Estimates for ideal, clean interfaces

Within ML-r2SCAN+rVV10, Fm-3m PrH2(110) on Im-3m Ta(111) is found to have a work of separation W_sep of 2.5 J/m2.

P4/nmm PaAs2(001) on Pm-3m MgAu(111) was studied in ML-r2SCAN+rVV10, where its work of separation W_sep equals 1.41 J/m2.

Within ML-r2SCAN+rVV10, tetragonal Nb3Si2 (100) on a tetragonal Ba2ZnN2 (101) substrate (remark: this method failed a lab check: work of separation) is found to have a work of separation W_sep of 2.62 J/m2.

Within ML-r2SCAN+rVV10, hexagonal Hf5Si3 (10-10) on a hexagonal Be (0001) substrate is found to have a work of separation W_sep of 3.51 J/m2.

Within ML-r2SCAN+rVV10, Fm-3m Al(100) on Pbam Ru5Si3(010) is found to have a work of separation W_sep of 3.71 J/m2.

Within ML-r2SCAN+rVV10, D03 Fe3Al (111) on a cubic ScS (100) substrate is found to have a work of separation W_sep of 1.84 J/m2.

Within ML-r2SCAN+rVV10, tetragonal WB (112) on a hexagonal Pm (0001) substrate is found to have a work of separation W_sep of 3.46 J/m2.

Within ML-r2SCAN+rVV10, orthorhombic Pd3S (001) on a trigonal Sb2Te (0001) substrate is found to have a work of separation W_sep of 1.64 J/m2.

Pnma PdGe(011) on Im-3m V(100) was studied in ML-r2SCAN+rVV10, where its work of separation W_sep equals 3.43 J/m2.

Within ML-r2SCAN+rVV10, tetragonal YSi2 (103) on a hexagonal NbB2 (0001) substrate is found to have a work of separation W_sep of 3.92 J/m2.

rhombohedral Ni3C (01-12) on a NaTl-type LiGa (111) substrate was studied in ML-r2SCAN+rVV10, where its work of separation W_sep equals 2.89 J/m2.

Within ML-r2SCAN+rVV10, monoclinic HfS3 (001) on a zinc-blende ZnTe (110) substrate is found to have a work of separation W_sep of 0.21 J/m2.

Within ML-r2SCAN+rVV10, tetragonal Hf2Si (001) on an orthorhombic AuSn4 (010) substrate is found to have a work of separation W_sep of 3.19 J/m2.

Within ML-r2SCAN+rVV10, cubic LaTe (100) on a hexagonal Mg (10-10) substrate is found to have a work of separation W_sep of 0.84 J/m2.

Within ML-r2SCAN+rVV10, tetragonal V5Si3 (101) on a trigonal Sc2C (0001) substrate is found to have a work of separation W_sep of 3.04 J/m2.

C-terminated Ti3AlC (111) with a CoAl (110) overlayer was studied in ML-r2SCAN+rVV10 (remark: this method has passed no lab check, and failed one on pairs that react), where its work of separation W_sep equals 4.06 J/m2.

Within ML-r2SCAN+rVV10, δ-Ni2Si (101) on a fcc Pb (111) substrate is found to have a work of separation W_sep of 2.08 J/m2.

Within ML-r2SCAN+rVV10, trigonal Ta2C (0001) on a hexagonal PtSb (10-10) substrate is found to have a work of separation W_sep of 3.46 J/m2.

tetragonal Ni3P (100) on a cubic TiN (100) substrate was studied in ML-r2SCAN+rVV10, where its work of separation W_sep equals 2.61 J/m2.

cubic Ba2MgWO6 (110) on an orthorhombic BaZnF4 (010) substrate was studied in ML-r2SCAN+rVV10, where its work of separation W_sep equals 0.89 J/m2.

pyrochlore Bi2Ir2O7 (111) on an orthorhombic FeAl6 (001) substrate was studied in ML-r2SCAN+rVV10, where its work of separation W_sep equals 3.33 J/m2.

Within ML-r2SCAN+rVV10, P-3m1 MgI2(01-11) on P-3m1 CaZn2As2(10-11) is found to have a work of separation W_sep of 0.55 J/m2.

Within ML-r2SCAN+rVV10, tetragonal Ta3B2 (100) on a scheelite-type ZrGeO4 (112) substrate (remark: this method failed a lab check: work of separation) is found to have a work of separation W_sep of 3.39 J/m2.

Within ML-r2SCAN+rVV10, cubic V3Sb (110) on a B20 PdGa (110) substrate is found to have a work of separation W_sep of 4.91 J/m2.

Within ML-r2SCAN+rVV10, monoclinic Ta6S (001) on an InSe (0001) (P63/mmc) substrate (remark: this method failed a lab check: work of separation) is found to have a work of separation W_sep of 2.36 J/m2.

orthorhombic FeB (110) on an orthorhombic BaCu2Se2 (001) substrate was studied in ML-r2SCAN+rVV10 (remark: this method failed a lab check: work of separation), where its work of separation W_sep equals 1.95 J/m2.

Within ML-r2SCAN+rVV10, P6/mmm NbAu2(11-20) on Cmc21 Cs2S3(110) (remark: this method failed a lab check: work of separation) is found to have a work of separation W_sep of 1.15 J/m2.

Within ML-r2SCAN+rVV10, hexagonal VP (10-10) on a fcc Pt (100) substrate is found to have a work of separation W_sep of 4.16 J/m2.

R-3m Y2C(0001) on Fm-3m PbSe(100) was studied in ML-r2SCAN+rVV10 (remark: this method failed a lab check: work of separation), where its work of separation W_sep equals 2.24 J/m2.

WSi2 (001) with a Sb (0001) overlayer was studied in ML-r2SCAN+rVV10 (remark: this method has passed no lab check, and failed one on pairs that react), where its work of separation W_sep equals 1.11 J/m2.

Within ML-r2SCAN+rVV10, hexagonal La (0001) on a hexagonal YCu5 (0001) substrate is found to have a work of separation W_sep of 2.56 J/m2.

hexagonal Nb3Se4 (10-10) on a tetragonal K2PdCl4 (001) substrate was studied in ML-r2SCAN+rVV10 (remark: this method failed a lab check: work of separation), where its work of separation W_sep equals 1.12 J/m2.